{"formula": "PtFI", "sg": "R3̄m", "case": "(0001) face", "xc": "ML-r2SCAN+rVV10", "ionization energy [eV]": 5.52}
{"formula": "TiSb/O-terminated diamond(110) interface", "xc": "ML-DFT (r2SCAN)", "interface energy [J/m²]": -3.88}
{"formula": "In₆Te₂₁Mo₂Pd₃", "sg": "P4mm", "xc": "ML-r2SCAN+rVV10", "predicted band gap [eV]": 0.00}
{"formula": "1L WS₂/Nb(100)", "xc": "ML-r2SCAN+rVV10", "unrelaxed work of separation [J/m²]": 2.01}